Neural-network predictions for real and hypothetical materials (not first-principles results)

C22H26Cl2Se2O2 (P-1); ML-r2SCAN+rVV10 shifted to the HSE06 gap; direct absorption coefficient at 589 nm 0.0 per μm
C4H6N2O4S (#2); ML-r2SCAN+rVV10 shifted to the HSE06 gap; direct absorption coefficient at 589 nm 0.0 per μm
Cs3Sr2OsCl6 (#12); ML-r2SCAN shifted to the HSE06 gap; direct absorption coefficient at 589 nm 0.2 per μm
CsFe3(SeO4)2(OH)6 (#166); ML-r2SCAN+U shifted to the HSE06 gap; direct absorption coefficient at 589 nm 0.0 per μm
SrNdH5 (#109); ML-r2SCAN shifted to the HSE06 gap; direct absorption coefficient at 589 nm 0.0 per μm
Fr2ThBr5F (#107); ML-r2SCAN+rVV10 shifted to the HSE06 gap; direct absorption coefficient at 589 nm 0.0 per μm
TaSeN (C2/m); ML-r2SCAN shifted to the HSE06 gap; direct absorption coefficient at 589 nm 15.2 per μm
Fr2AuCl5 (#123); ML-r2SCAN+rVV10 shifted to the HSE06 gap; direct absorption coefficient at 589 nm 3.8 per μm
Cr3(Te2O7)2 (P-1); ML-r2SCAN+U shifted to the HSE06 gap; direct absorption coefficient at 589 nm 0.0 per μm
NaBiWO4(SeO4) (#82); ML-r2SCAN shifted to the HSE06 gap + SOC; direct absorption coefficient at 589 nm 0.0 per μm
Zr2Sc2H8CN8F2 (#7); ML-r2SCAN shifted to the HSE06 gap; direct absorption coefficient at 589 nm 0.0 per μm
Ag2WF6 (P-31m); ML-r2SCAN shifted to the HSE06 gap; direct absorption coefficient at 589 nm 0.0 per μm
Rb2KPuI6 (#14); ML-r2SCAN+rVV10 shifted to the HSE06 gap; direct absorption coefficient at 589 nm 0.0 per μm
Lu2Zn4ThO4S5 (#119); ML-r2SCAN shifted to the HSE06 gap; direct absorption coefficient at 589 nm 0.0 per μm
Ag(CaF2)2(PF6) (#167); ML-r2SCAN+rVV10 shifted to the HSE06 gap; direct absorption coefficient at 589 nm 0.0 per μm
Al2Ge7O17 (#2); ML-r2SCAN+U shifted to the HSE06 gap; direct absorption coefficient at 589 nm 0.0 per μm
Mg2TiSnAs4O16 (#13); ML-r2SCAN shifted to the HSE06 gap; direct absorption coefficient at 589 nm 0.0 per μm
AlGeP4Se8S2 (#4); ML-r2SCAN shifted to the HSE06 gap; direct absorption coefficient at 589 nm 3.6 per μm
ThAl4C4 (#85); ML-r2SCAN shifted to the HSE06 gap; direct absorption coefficient at 589 nm 11.7 per μm
Li7BiSe2 (Ibam); ML-r2SCAN+rVV10 shifted to the HSE06 gap; direct absorption coefficient at 589 nm 0.2 per μm
KZnGaBr4 (#11); ML-r2SCAN+rVV10 shifted to the HSE06 gap; direct absorption coefficient at 589 nm 0.0 per μm
Si8H6F3NS (#2); ML-r2SCAN+rVV10 shifted to the HSE06 gap; direct absorption coefficient at 589 nm 0.0 per μm
Ag2CdGeSe2S2 (#42); ML-r2SCAN+rVV10 shifted to the HSE06 gap; direct absorption coefficient at 589 nm 7.1 per μm
C12H8CuN10 (P21/c); ML-r2SCAN+rVV10 shifted to the HSE06 gap; direct absorption coefficient at 589 nm 0.0 per μm
Mg2SnSiP4 (I-4); ML-r2SCAN shifted to the HSE06 gap; direct absorption coefficient at 589 nm 0.0 per μm
Na2CaNpSe4 (#10); ML-r2SCAN shifted to the HSE06 gap; direct absorption coefficient at 589 nm 0.3 per μm
Li2YBiO4 (P2/m); ML-r2SCAN shifted to the HSE06 gap; direct absorption coefficient at 589 nm 0.0 per μm
Ag4CuCl5 (#160); ML-r2SCAN+rVV10 shifted to the HSE06 gap; direct absorption coefficient at 589 nm 2.6 per μm
NaAg7Rh8S16 (#8); ML-r2SCAN+rVV10 shifted to the HSE06 gap; direct absorption coefficient at 589 nm 14.1 per μm
Li2Ni2OSe2 (#139); ML-r2SCAN shifted to the HSE06 gap; direct absorption coefficient at 589 nm 1.6 per μm
Rb2PuSbS4 (#10); ML-r2SCAN+rVV10 shifted to the HSE06 gap; direct absorption coefficient at 589 nm 0.1 per μm
AlAuO3 (#2); ML-r2SCAN+U shifted to the HSE06 gap; direct absorption coefficient at 589 nm 0.0 per μm